Properties predicted by machine learning for known or invented materials

Pt3Sn(111) on TiAl-ended Ti3AlC(111) (antiperovskite structure) was studied in ML-r2SCAN+rVV10 (remark: this method failed a lab check), where its work of separation equals 4.80 J/m².
Within ML-DD-RSH-CAM, Mg on In's site in InAl7N8 (Cm) (remark: further charges may be stable) is found to have a transition level above valence band (0/-1) of 1.20 eV.
Within ML-RPBE, the (111) CaPdIn2 surface (Cmcm) is found to have an adsorption energy of N by RPBE of 0.64 eV.
amorphous Y0.9Nb0.1O1.6 on monolayer WS2 was studied in ML-r2SCAN with hybrid band edges (remark: a learned potential made the glass; this method failed a lab check), where its electron barrier equals 2.92 eV.
a-Hf18.1B11.4Si7.4O53N10.1 was studied in ML-r2SCAN+rVV10 (remark: a learned potential made the glass), where its Young's modulus equals 110 GPa.
Within ML-r²SCAN, ScAu2Ge (P6_3/mmc) is found to have an energy of formation of -0.54 eV/atom.
the Al-ended Ti2AlC(0001)/In(101) interface was studied in ML-r2SCAN+rVV10 (remark: this method failed a lab check), where its work of separation equals 1.49 J/m².
Paired Ba-on-Al and Al-on-Ba antisites in Ba3Al(CO3)F7 (Cmcm) (charge: 0) was studied in ML-r²SCAN, where its energy to exchange two nearby atoms equals 4.49 eV.
the interface between PdBi2 and 4H-SiC(000-1) was studied in ML-r2SCAN with HSE06 band edges (remark: this method failed a lab check), where its electron barrier equals 1.27 eV.
HfRh5Zn2 (I4/mmm) was studied in ML-r²SCAN, where its bulk modulus equals 216 GPa.
amorphous Ge30Si5Se65 was studied in ML-r2SCAN+D3 (remark: a learned potential made the glass), where its formation energy equals -0.21 eV/atom.
tetragonal Ga2AsP(001) [zincblende (100)] on top of rhombohedral NaLuS2(10-14) was studied in ML-r2SCAN+rVV10 (remark: this method failed a lab check), where its work of separation equals 0.88 J/m².
a-Ta-Al-O (cation ratio Ta:Al = 82:18) was studied in ML-HSE06 (remark: a learned potential made the glass), where its predicted gap with tail states equals 4.62 eV.
a-Si-Ba-P-O (cation ratio Si:Ba:P = 64:30:6) was studied in ML-r²SCAN (remark: a learned potential made the glass), where its static dielectric constant equals 7.7.
NiGeS3 (C2/m) was studied in ML-r2SCAN+rVV10, where its mean electron mass equals 0.71 m_e.
amorphous Ge53Te47 was studied in ML-r2SCAN+rVV10 (remark: a learned potential made the glass), where its density equals 5.51 g/cm³.
Within ML-r²SCAN, Sc3SiSe (Cmcm) is found to have a shear modulus of 54 GPa.
BePa2NpO8 (I-4m2) was studied in ML-r²SCAN, where its hole mass equals 11.7 m_e.
Within ML-r²SCAN, NiZn on Si(001), with segregated S is found to have an interface energy of 0.30 J/m².
Within ML-r²SCAN, K2Rb4Te3P6O24 (C2/c) is found to have a mean electron mass of 5.2 m_e.
Within ML-r²SCAN, the (210) surface of CsCaP (Pnma) is found to have a surface energy of 0.42 J/m2.
the (01-12) Sm2Fe15In2 surface (R-3m) was studied in ML-r²SCAN, where its surface energy equals 1.70 J/m2.
Within ML-r²SCAN, the (201) CaCdP2O7 surface (P-1) (from the bulk band edges) is found to have an ionization energy of 7.79 eV.
Y2BiPd5C5 (P-6m2) was studied in ML-r²SCAN, where its mean linear thermal expansion at 300 K equals 10.6 ppm/K.
P3N5 (P2_1/c) was studied in ML-HSE06, where its predicted band gap equals 4.98 eV.
Within ML-r2SCAN, quasi-harmonic to first order, Sr7Pd5Pt12 (P-43m) is found to have a mean linear thermal expansion at 300 K by r2SCAN of 12.2 10⁻⁶/K.
the (11-2) PdCu2Sb2 surface (C2/m) was studied in ML-r2SCAN+rVV10, where its surface energy equals 0.82 J/m2.
the junction between SiGe (84.375% Ge) and SiGe (6.25% Ge) grown on Si0.5Ge0.5(001) was studied in ML-HSE06 + spin-orbit coupling (remark: this method failed a lab check), where its hole barrier from the first layer into the second equals 0.60 eV.
Within ML-r²SCAN, AlPb3CO3F7 (P-1) is found to have a bulk modulus of 47.2 GPa.
the (001) Nb4MnSi3 surface (I4/mcm) was studied in ML-RPBE, where its adsorption energy of CO by RPBE equals -2.15 eV.
Within ML-r2SCAN+rVV10 with HSE06 band edges, MoS2 monolayer contacted by Ta2Se (remark: this method failed a lab check) is found to have an electron barrier of 0.15 eV.
SrCdSi2O6 (R3) was studied in ML-r²SCAN, where its electronic permittivity by r2SCAN equals 3.34.